Values estimated by a neural network (not calculations)

We ran ML-r2SCAN+rVV10 on InYSeO (P6̄m2) and found that its me* along c is 0.67 m₀.